Estimated by a model fitted to DFT

Crystal; Space group; System; Functional; Remark; Result
α-quartz SiO2; P3221; interstitial Cu next to interstitial Li; estimated HSE06; shallow levels aren't counted; (3+/2+) thermodynamic transition level above the valence band edge 0.89 eV
monoclinic HfO2; P21/c; Se on O's site next to interstitial Li; ML-estimated HSE06; shallow levels aren't counted; (3+/+) thermodynamic transition level above the valence band edge 1.67 eV
GaN (gallium mononitride); -; C(N)–Fᵢ; ML-predicted HSE06; shallow levels aren't counted; (0/-) thermodynamic transition level above the valence band edge 1.82 eV
3C-SiC; F-43m; Au on Si's site next to interstitial O; estimated HSE06; shallow levels aren't counted; (+/0) thermodynamic transition level above the valence band edge 0.34 eV
wurtzite AlN; P63mc; Ga on N's site next to interstitial H; estimated HSE06; shallow levels aren't counted; (5+/3+) thermodynamic transition level above the valence band edge 0.28 eV
ZrSiO4; I41/amd; Be on Si's site next to P on Si's site; surrogate HSE06; shallow levels aren't counted; (0/-) thermodynamic transition level above the valence band edge 1.36 eV
α-beryllium monoxide; -; C(O)–Mg(Be); ML-estimated HSE06; shallow levels aren't counted; (+/0) thermodynamic transition level above the valence band edge 3.18 eV
InP (indium monophosphide); -; As(In)–Oᵢ; ML-HSE06; shallow levels aren't counted; (+/0) thermodynamic transition level above the valence band edge 0.78 eV
cubic indium sesquioxide; -; Ca(In)–Si(O); surrogate HSE06; shallow levels aren't counted; (5+/3+) thermodynamic transition level above the valence band edge 1.92 eV
monoclinic ZrO2; P21/c; Mo on Zr's site next to Sc on Zr's site; ML-predicted HSE06; shallow levels aren't counted; (0/-) thermodynamic transition level above the valence band edge 3.48 eV
rhombohedral lanthanum aluminum oxide; -; Cl(O)–Mn(La); estimated HSE06; shallow levels aren't counted; (+/0) thermodynamic transition level above the valence band edge 1.93 eV
HfSiO4; I41/amd; As on O's site next to a vacancy of Si; ML-HSE06; shallow levels aren't counted; (2-/3-) thermodynamic transition level above the valence band edge 4.58 eV
theta-aluminium oxide; -; N(O)–Ta(Al); surrogate HSE06; shallow levels aren't counted; (2+/+) thermodynamic transition level above the valence band edge 0.59 eV
InGaZnO4; P2/m; K on Zn's site next to Zn on Ga's site, an ordered alloy; surrogate HSE06; shallow levels aren't counted; (+/0) thermodynamic transition level above the valence band edge 0.43 eV
Si (elemental silicon); -; As(Si)–Feᵢ; ML-HSE06; shallow levels aren't counted; (2+/+) thermodynamic transition level above the valence band edge 0.29 eV
MgO; Fm-3m; Ga on Mg's site next to S on O's site; ML-predicted HSE06; shallow levels aren't counted; (+/-) thermodynamic transition level above the valence band edge 5.56 eV